Output of a DFT surrogate for real and hypothetical materials (not first-principles results)

Calculations on the (1 1 2) facet of FeZn$_{6}$ (#15) with ML-r2SCAN+rVV10 yield a surface energy of 1.26 J/m².